I$_8$InK$_3$PbTe$_3$ in No. 115 by ML-DFT-r2SCAN => predicted E$_g$ 1.29 eV